Output of a DFT surrogate for known or invented materials.

According to ML-DFT-r2SCAN, SrPdPtIn₅ (#44) has a K/μ of 2.24.
At the ML-DFT-r2SCAN level, YbPtGe (#62) shows a K/μ of 2.46.
According to ML-DFT-r2SCAN, Sr₂Sc₂Si₂O (#139) has a K/μ of 1.32.
At the ML-DFT-r2SCAN level, SrYPd₂B₂ (#164) shows a K/μ of 3.10.
At the ML-DFT-r2SCAN level, Sr₂GaPd₃Ge₄ (#115) shows a K/μ of 3.06.
At the ML-DFT-r2SCAN level, MnRh₆Ge₅ (#65) shows a K/μ of 3.74.
According to ML-DFT-r2SCAN, Zn₇Pd₂Au₂ (#44) has a K/μ of 3.92.
According to ML-DFT-r2SCAN, PZrPdIn (#47) has a K/μ of 2.60.
According to ML-DFT-r2SCAN, Cs₂Na₂IrO₄ (#14) has a K/μ of 2.33.
At the ML-DFT-r2SCAN level, Mg₂Mn₃TaS₈ (#12) shows a K/μ of 3.00.
At the ML-DFT-r2SCAN level, Ga₂ZnSi (#11) shows a K/μ of 2.39.
At the ML-r2SCAN+U level, Zn₂Fe₅S₃F₁₁ (#1) shows a K/μ of 2.65.
At the ML-DFT-r2SCAN level, Sr3TiCrSn6Hg15 (P4/mmm) shows a K/μ of 3.33.
At the ML-r2SCAN+U level, FeRuO₂F₂ (#15) shows a K/μ of 2.68.
According to ML-DFT-r2SCAN, Y₉Lu₃W₄N₁₆ (#38) has a K/μ of 1.49.
According to ML-DFT-r2SCAN, Zr₂Ir₃AuPt₂ (#156) has a K/μ of 2.41.
At the ML-DFT-r2SCAN level, Mg₈PtIn₅ (#119) shows a K/μ of 2.77.
At the ML-DFT-r2SCAN level, HfMgZr₄Pt₃Rh₇ (#26) shows a K/μ of 2.83.
According to ML-DFT-r2SCAN, GeAgCu (#187) has a K/μ of 4.83.
At the ML-r2SCAN+rVV10 level, Ba₂Li₂HfSe₅ (#12) shows a K/μ of 1.66.
According to ML-DFT-r2SCAN, Ac2YCr3InN4 (P4/mmm) has a K/μ of 1.61.
At the ML-DFT-r2SCAN level, Ta4Nb4Ga (I4/mmm) shows a K/μ of 3.55.
According to ML-DFT-r2SCAN, WRhB (#63) has a K/μ of 2.26.
According to ML-DFT-r2SCAN, Ti₆Al₇Ni₄Pd₇ (#11) has a K/μ of 2.72.
At the ML-DFT-r2SCAN level, La₂Nb₆Cu₂Pd₃Rh (#194) shows a K/μ of 2.98.
At the ML-DFT-r2SCAN level, Sc4SnAs3 (P63/mmc) shows a K/μ of 1.62.
At the ML-DFT-r2SCAN level, HfNb₇Ga₅Cu₇Mo₄ (#38) shows a K/μ of 2.16.
According to ML-DFT-r2SCAN, Sr₂AgGa₃ (#8) has a K/μ of 1.72.
According to ML-DFT-r2SCAN, Sr₂Ga₇Ti (#115) has a K/μ of 1.84.
According to ML-DFT-r2SCAN, RbAuSi (P63mc) has a K/μ of 2.09.
According to ML-DFT-r2SCAN, MgSc2SrN4 (P2/m) has a K/μ of 1.72.
According to ML-DFT-r2SCAN, Ca2YRuN4 (C2/m) has a K/μ of 1.62.